Surrogate-model predictions for possibly hypothetical materials (not simulated directly).

Compound	Space group	Theory	E_g (r2SCAN+SOC) [eV]
Ag15Nb2V3S20	P-42m	ML-r2SCAN+SOC	0.92